ML-DFT-HSE06 gives NH2TeF5 (P21) an estimated Eg of 5.18 eV.